Task: estimate the ML-r2SCAN result for the K2 Pt1 Te2 (3 1 2) surface (space group Pnma).
Answer: ionisation energy 3.60 eV

Task: estimate the ML-r2SCAN result for the Br7 Fe2 Rb2 (-1 1 2) surface (space group P1).
Answer: ionisation energy 6.07 eV

Task: estimate the ML-r²SCAN+U+rVV10 result for the (1-11) surface of LiInF6 (space group R-3).
Answer: ionisation energy 9.94 eV

Q: What does ML-r2SCAN give for the Al6 Fe2 O21 Si3 Sr3 (2 0 -1) surface (space group P2_1/m)?
A: The ionisation energy is 5.45 eV.

Task: estimate the ML-r²SCAN+rVV10 result for the (100) surface of ZrGe8Si3S24 (space group C2).
Answer: ionisation energy 6.15 eV

Task: estimate the ML-r²SCAN+rVV10 result for the (111) surface of CsTaN2 (space group Fd-3m).
Answer: ionisation energy 2.66 eV

Task: estimate the ML-r2SCAN result for the (11-20) surface of MgHg4S5 (space group P3m1).
Answer: ionisation energy 5.76 eV

Q: What does ML-r²SCAN+rVV10 give for the In1 Li1 Se2 (1 1 0) surface (space group I-42d)?
A: The ionisation energy is 6.22 eV.

Q: What does ML-r2SCAN give for the In1 Na1 O2 (10-14) surface (space group R-3m)?
A: The ionisation energy is 5.28 eV.

Task: estimate the ML-r²SCAN+U result for the Al3 Ca1 O8 (1 0 -1) surface (space group P2_1/m).
Answer: ionisation energy 6.15 eV

Q: What does ML-r2SCAN give for the Ge1 Hg1 Li2 S2 Se2 (0 1 0) surface (space group Pmn2_1)?
A: The ionisation energy is 6.03 eV.

Q: What does ML-r2SCAN give for the Ge2 Lu2 O7 (2 0 -1) surface (space group C2/m)?
A: The ionisation energy is 7.13 eV.

Task: estimate the ML-r2SCAN result for the B4 O9 Sm2 (1 0 1) surface (space group P-1) (remark: 4f levels left out).
Answer: ionisation energy 6.84 eV

Task: estimate the ML-r²SCAN+rVV10 result for the (102) surface of ThZrSe6 (space group Pm).
Answer: ionisation energy 5.33 eV

Task: estimate the ML-r²SCAN+rVV10 result for the Cl3 Mg1 Na1 (1 0 0) surface (space group Pnma).
Answer: ionisation energy 7.75 eV

Q: What does ML-r²SCAN+rVV10 give for the Ag2 Cd7 Se8 (1 0 0) surface (space group I-4m2)?
A: The ionisation energy is 5.74 eV.

Q: What does ML-r2SCAN give for the ordered In0.5Al0.5Sb (11-20) surface (space group R3m)?
A: The ionisation energy is 4.94 eV.

Q: What does ML-r2SCAN give for the Mo1 N3 Sc1 (11-20) surface (space group R3c)?
A: The ionisation energy is 6.02 eV.

Task: estimate the ML-r²SCAN+rVV10 result for the Ba3 N2 (1 1 1) surface (space group Ia-3).
Answer: ionisation energy 1.76 eV

Q: What does ML-r2SCAN give for the As1 Na1 Sn1 Zn1 (1 0 0) surface (space group P2_12_12_1)?
A: The ionisation energy is 3.49 eV.

Task: estimate the ML-r2SCAN result for the (110) surface of BiPO4 (space group P21/c).
Answer: ionisation energy 7.42 eV

Q: What does ML-r2SCAN give for the chalcopyrite ZnSnSb2 (1 1 0) surface?
A: The ionisation energy is 4.71 eV.

Task: estimate the ML-r²SCAN+rVV10 result for the (11-20) surface of GaSnSiAs (space group R3m).
Answer: ionisation energy 4.87 eV

Task: estimate the ML-r2SCAN result for the (011) surface of BaMgSO (space group P2).
Answer: ionisation energy 4.18 eV